Estimated by a model fitted to DFT

Crystal	Functional	Remark	Result
Fm-3m LaP (100) deposited on P6_3/mmc YCuO2 (11-22)	ML-r2SCAN+rVV10	-	separation work 1.6 J/m²
C2/c LaNbO4 (22-1) deposited on Pmn2_1 Cu2CdSiSe4 (010)	ML-r2SCAN+rVV10	-	separation work 0.7 J/m²
Im-3m Mo (110) deposited on I4/m Nb5Te4 (110)	ML-r2SCAN+rVV10	-	separation work 2.3 J/m²
TaB (111) with a TiN (001) overlayer	ML-r2SCAN+rVV10	this method has passed no lab check, and failed one on pairs that react	ideal work of separation (W_sep) 2.4 J/m²
P6/mmm ThNi2 (0001) deposited on R3c Ag3AsS3 (11-20)	ML-r2SCAN+rVV10	this method failed a lab check: work of separation	separation work 2.4 J/m²
I4/mcm CuAl2(101) on P63/mcm Hf5Si3(10-11)	ML-r2SCAN+rVV10	-	separation work 3.6 J/m²
Fm-3m YH2 (111) deposited on P-6m2 MoP (10-11)	ML-r2SCAN+rVV10	-	separation work 2.5 J/m²
P4_2/mnm IrO2 (100) deposited on Pnma Cr3C (010)	ML-r2SCAN+rVV10	-	separation work 6.1 J/m²
P4_2/mnm MgF2 (110) deposited on R-3m NaRhO2 (10-14)	ML-r2SCAN+rVV10	-	separation work 0.9 J/m²
R-3m Y2C (0001) deposited on P-3m1 Nd2O2Se (0001)	ML-r2SCAN+rVV10	this method failed a lab check: work of separation	separation work 1.5 J/m²
P-3m1 Ta2C (10-10) deposited on R-3m CdCl2 (0001)	ML-r2SCAN+rVV10	this method failed a lab check: work of separation	separation work 1.8 J/m²
Fm-3m Cu (111) deposited on F-43m CdTe (110)	ML-r2SCAN+rVV10	this method failed a lab check: work of separation	separation work 1.1 J/m²